Estimated by a model fitted to DFT

cubic CuI (110)/MgAl<sub>2</sub>O<sub>4</sub> (110); ML-estimated r2SCAN+rVV10; work of separation W<sub>sep</sub> 0.7 J m-2
HfSi<sub>2</sub> (010)/W<sub>2</sub>C (101); ML-estimated r2SCAN+rVV10; work of separation W<sub>sep</sub> 4.9 J m-2
Al (100)/Ni<sub>3</sub>Se<sub>2</sub> (11-20); ML-estimated r2SCAN+rVV10; work of separation W<sub>sep</sub> 3.4 J m-2
Fe<sub>3</sub>O<sub>4</sub> (100)/NdSe (100); ML-estimated r2SCAN+rVV10; work of separation W<sub>sep</sub> 2.5 J m-2
TaN (10-10) [P-62m]/AgBr (110); ML-estimated r2SCAN+rVV10 (remark: this method failed a lab check: work of separation); work of separation W<sub>sep</sub> 2 J m-2
PdCu<sub>3</sub> (110)/Cr<sub>2</sub>O<sub>3</sub> (01-12); ML-estimated r2SCAN+rVV10 (remark: this method failed a lab check: work of separation); work of separation W<sub>sep</sub> 1.8 J m-2
K(110) on TaN-ended TaN(11−21) (ε-TaN structure); ML-estimated r2SCAN+rVV10 (remark: this method has passed no lab check, and failed one on pairs that react); work of separation W<sub>sep</sub> 1 J m-2
HfSi<sub>2</sub> (101) covered by Y (0001); ML-estimated r2SCAN+rVV10 (remark: this method has passed no lab check, and failed one on pairs that react); work of separation W<sub>sep</sub> 2.9 J m-2
Fm-3m Ca(100) on Aem2 Bi2TeO5(100); ML-estimated r2SCAN+rVV10 (remark: this method failed a lab check: work of separation); work of separation W<sub>sep</sub> 1.6 J m-2
Ca (100)/SrMnO<sub>3</sub> (100); ML-estimated r2SCAN+rVV10 (remark: this method failed a lab check: work of separation); work of separation W<sub>sep</sub> 3.9 J m-2
PbS (111)/Ba<sub>2</sub>PbO<sub>4</sub> (001); ML-estimated r2SCAN+rVV10; work of separation W<sub>sep</sub> 0.6 J m-2
P-3m1 Tm2O2S(0001) on Pnma SrCaSi(001); ML-estimated r2SCAN+rVV10; work of separation W<sub>sep</sub> 1.1 J m-2
LiGa (111)/hexagonal CdS (0001)A; ML-estimated r2SCAN+rVV10 (remark: this method failed a lab check: work of separation); work of separation W<sub>sep</sub> 1.5 J m-2
WN (10-10)/WC (11-20); ML-estimated r2SCAN+rVV10; work of separation W<sub>sep</sub> 3.4 J m-2
Pm-3m PdCu3(111) on P63mc AlN(10-10); ML-estimated r2SCAN+rVV10 (remark: this method failed a lab check: work of separation); work of separation W<sub>sep</sub> 2.2 J m-2
O-ended PtCoO<sub>2</sub> (01−11) covered by Hf (0001); ML-estimated r2SCAN+rVV10 (remark: this method has passed no lab check, and failed one on pairs that react); work of separation W<sub>sep</sub> 5.4 J m-2